compound & space group & case & functional & remark & IP [eV] \\
\hline
MgCaNi2Se4 & P1 & (100) surface & ML-r2SCAN meta-GGA & - & 5.3 \\
CdSc2Se4 & Cmcm & (130) surface & ML-r2SCAN meta-GGA & - & 5.6 \\
HfSn$_{2}$O$_{6}$(310) surface & Pnnm, no. 58 & - & ML-r2SCAN meta-GGA & - & 7.4 \\
In$_{3}$GaTeSe$_{3}$(11$\bar{2}$0) surface & R3m, no. 160 & - & ML-r²SCAN+rVV10 & - & 5.4 \\
BaAg$_{2}$SnS$_{4}$(001) surface & I222, no. 23 & - & ML-r2SCAN meta-GGA & - & 5.5 \\
C$_{6}$H$_{4}$S$_{4}$N$_{2}$·H$_{2}$S(112) surface & P$\bar{1}$, no. 2 & - & ML-r²SCAN+rVV10 & - & 5.4 \\
Ba4ZnSe5 & R3m & (11-20) surface & ML-r2SCAN meta-GGA & - & 4.4 \\
Ra$_{3}$(SbO$_{4}$)$_{2}$(0001) surface & R$\bar{3}$m, no. 166 & - & ML-r2SCAN meta-GGA & - & 4.6 \\
Ag2Zr(SeO3)2F2 & Cmce & (010) surface & ML-r2SCAN meta-GGA & - & 5.2 \\
RbLaTeSe(100) surface & F$\bar{4}$3m, no. 216 & - & ML-r2SCAN meta-GGA & - & 4.6 \\
Ca2Cd2As3 & C2/m & (10-1) surface & ML-r²SCAN+rVV10 & - & 3.8 \\
CsBa2CO4F & I4/mcm & (112) surface & ML-r2SCAN meta-GGA & - & 3.6 \\
SrTaAsO$_{6}$(310) surface & Pna2$_{1}$, no. 33 & - & ML-r2SCAN meta-GGA & - & 6.5 \\
Gd$_{24}$Ga$_{7}$BO$_{48}$(31$\bar{3}$) surface & Cm, no. 8 & - & ML-r2SCAN meta-GGA & - & 5.4 \\
LiScGeO4 & P4122 & (211) surface & ML-r2SCAN meta-GGA & - & 6.3 \\
NdMoO$_{4}$Cl(100) surface & P$\bar{1}$, no. 2 & - & ML-r2SCAN meta-GGA & 4f levels left out & 8.5 \\
FeTi$_{3}$TaO$_{10}$(20$\bar{1}$) surface & C2/m, no. 12 & - & ML-r²SCAN+rVV10 & - & 7.4 \\
YAgH$_{6}$(10$\bar{1}$2) surface & P3$_{2}$21, no. 154 & - & ML-r2SCAN meta-GGA & - & 5.3 \\
Cu$_{7}$O$_{3}$(201) surface & Cmce, no. 64 & - & ML-r2SCAN meta-GGA & - & 5.3 \\
WAs$_{2}$Se$_{2}$(11$\bar{2}$0) surface & P3m1, no. 156 & - & ML-r²SCAN+rVV10 & - & 5.0 \\
Ta$_{12}$MoO$_{33}$(10$\bar{1}$) surface & C2, no. 5 & - & ML-r²SCAN+rVV10 & - & 6.3 \\
Mg$_{4}$Te$_{3}$S(111) surface & P$\bar{4}$3m, no. 215 & - & ML-r²SCAN+rVV10 & - & 5.7 \\
LiCuS(011) surface & Fddd, no. 70 & - & ML-r²SCAN+rVV10 & - & 4.1 \\
CsHgSbS$_{3}$(130) surface & Cmc2$_{1}$, no. 36 & - & ML-r2SCAN meta-GGA & - & 4.6 \\
Tl$_{2}$PbZrSe$_{4}$(11$\bar{1}$) surface & C2/c, no. 15 & - & ML-r2SCAN meta-GGA & - & 4.7 \\
LiBeF3 & C2/c & (110) surface & ML-r2SCAN meta-GGA & - & 9.4 \\
Cu2CdGeTe2S2 & C2 & (100) surface & ML-r2SCAN meta-GGA & - & 4.9 \\
Hf2SnSiO8 & P-31m & (10-11) surface & ML-r²SCAN+rVV10 & - & 7.3 \\
LiInBr4 & P212121 & (001) surface & ML-r²SCAN+rVV10 & - & 7.6 \\
C6H10N2O4 & Ibam & (011) surface & ML-r2SCAN meta-GGA & - & 6.0 \\
Ga$_{2}$TeSe$_{4}$(100) surface & I4/m, no. 87 & - & ML-r2SCAN meta-GGA & - & 6.1 \\
LiCaPbPSe$_{4}$(110) surface & Imma, no. 74 & - & ML-r2SCAN meta-GGA & - & 4.8 \\